Estimated by a model fitted to DFT

| compound | space group | case | method | result |
|---|---|---|---|---|
| ZrO2 | - | Sn atom at an interstitial site, q = +2, monoclinic | ML-predicted HSE06 | kinetic barrier to long-range diffusion 2.35 eV |
| rhombohedral LiTaO3 | - | Co_int in the 0 charge state | ML-predicted r2SCAN | migration barrier 0.78 eV |
| Si3N4 | P63/m | migration of interstitial Zn, β-phase, charge 0 | estimated r2SCAN | energy barrier for diffusion (excluding formation) 0.14 eV |
| SiC | - | Cr_C with a neighbouring V_C, q = -1, 3C | ML-r2SCAN | migration barrier 5.06 eV |
| YOF | R-3m | N on interstitial sites carrying total charge +1, rhombohedral | ML-estimated HSE06 | energy barrier for diffusion (excluding formation) 1.71 eV |
| SiO2 | - | Sb interstitial, q = 0, α-quartz | ML-r2SCAN | energy barrier for diffusion (excluding formation) 0.55 eV |
| SnO | - | N_int in the +1 charge state, tetragonal | ML-predicted r2SCAN | long-range migration barrier 1.26 eV |
| bixbyite In2O3 | - | interstitially diffusing Mo with charge +1 | surrogate r2SCAN | migration barrier 1.59 eV |
| GeO2 | P3121 | Ag migration by the interstitial mechanism, α-quartz, charge +2 | ML-predicted r2SCAN | migration enthalpy 0.27 eV |
| Sc2O3 | Ia-3 | Cl_O–V_O complex in the +3 charge state, bixbyite | ML-predicted HSE06 | migration barrier 1.98 eV |
| monoclinic HfO2 | - | N atom at an interstitial site in the -1 charge state | ML-HSE06 | long-range migration barrier 2.12 eV |
| MgO | - | -2 state of the interstitial S atom, rock-salt | estimated HSE06 | long-range migration barrier 1.81 eV |
| CaF2 | Fm-3m | vacancy-mediated niobium diffusion, fluorite-type, on Ca's site, paired with a vacancy of Ca, charge -2 | ML-HSE06 | kinetic barrier to long-range diffusion 2.46 eV |
| ZnSe | - | substitutional Te on the Se sublattice diffusing with a Se vacancy carrying total charge +2, zinc-blende | ML-estimated r2SCAN | diffusion barrier 1.88 eV |
| GaSb | - | Hf(Ga) diffusing via V(Ga) with charge +1, zinc-blende | estimated HSE06 | migration enthalpy 1.99 eV |
| Si | Fd-3m | Ti interstitial carrying total charge +2, diamond-cubic | ML-HSE06 | kinetic barrier to long-range diffusion 1.54 eV |
| ZnS | F-43m | mobile interstitial Bi, q = +1, zinc-blende | surrogate r2SCAN | diffusion barrier 0.86 eV |
| BeO | - | Hf atom at an interstitial site with charge +4, wurtzite | ML-r2SCAN | long-range migration barrier 3.03 eV |
| SnO2 | - | N in interstitial configuration [+5], rutile | ML-estimated r2SCAN | rate-limiting migration barrier 1.08 eV |
| Al2O3 | C2/m | Te migration by the vacancy mechanism, θ-phase, on O's site, paired with a vacancy of O, charge +2 | surrogate r2SCAN | hopping barrier for long-range diffusion 2.95 eV |
| orthorhombic Si2N2O | - | interstitial Fe with charge +3 | ML-estimated HSE06 | kinetic barrier to long-range diffusion 0.71 eV |
| titania | I4_1/amd | interstitial vanadium diffusion, anatase, triply positive | surrogate HSE | migration barrier 1.27 eV |
| BN | P63/mmc | Pd migration by the interstitial mechanism, hexagonal, charge +1 | surrogate r2SCAN | migration barrier 0.16 eV |
| Y2O3 | Ia-3 | Ge_i, q = +2, bixbyite | ML-predicted HSE06 | kinetic barrier to long-range diffusion 1.56 eV |